# Learned estimates of DFT results for known or invented materials (not calculations)

Formula	Space group	Functional	Thin-film piezo coefficient e31f (max.) [C/m2]
ZnF2	P3_121	ML-r2SCAN	0.43
GaAlUO6	P4_2nm	ML-r2SCAN	0.43
CsRbSr2C2O6F2	P2_1	ML-r2SCAN	0.101
MgCd7Be8O16	I-4	ML-r2SCAN and HSE06	1.00
SrB5O7F3	Cmc2_1	ML-r2SCAN	0.236
Mn2Zn2Sb2PtO12	Fdd2	ML-r2SCAN+U and HSE06	0.52
Bi7Ga16PS32	I4	ML-r2SCAN+rVV10 and r2SCAN	0.283
CaCoIrO6	P312	ML-r2SCAN+U and HSE06	0.56
Y2ScInSe6	R32	ML-r2SCAN	0.211
RbLuGeTeO7	Ima2	ML-r2SCAN	0.304
MgCd2TeSe2	Cmc2_1	ML-r2SCAN+rVV10 and r2SCAN	0.302
KCoIO6	P312	ML-r2SCAN	0.185
Gd3Y13O24	C2	ML-r2SCAN and HSE06	0.0201
RaAu2GeS4	I222	ML-r2SCAN+rVV10 and r2SCAN	0.205
Sr6CaCdBi4O2	C2	ML-r2SCAN+rVV10 and r2SCAN	0.52
CsRb2Y3Te3As2	C2	ML-r2SCAN+rVV10 and r2SCAN	0.120
Ba2NbN3	Cmc2_1	ML-r2SCAN	1.08
Ba3La3(BrO3)5	P6_3mc	ML-r2SCAN	0.254
InZrSbO6	P321	ML-r2SCAN+rVV10 and r2SCAN	0.236
FeTaSeO6	P42nm	ML-r2SCAN+U and HSE06	1.23
GaAlTeO6	P4_2nm	ML-r2SCAN	0.061
Rb3SmP2Se8	P2_1	ML-r2SCAN+rVV10 and r2SCAN	0.110
Zn2SiB2O7	P-42_1m	ML-r2SCAN	0.218
Cs2PtF6	P321	ML-r2SCAN	0.039
SrMo2O7	P21	ML-r2SCAN	0.233
Pr2TiVO6	R3	ML-r2SCAN+U and HSE06	1.28
Ba2B2O5	P1	ML-r2SCAN	0.40
Ca2WO3F4	Cc	ML-r2SCAN	0.69
Sr3Gd4O9	R3	ML-r2SCAN and HSE06	0.39
Ga7AlN8	F-43m	ML-r2SCAN	0.346
Ba(VO)2(PO4)2	Fdd2	ML-r2SCAN+U and HSE06	0.42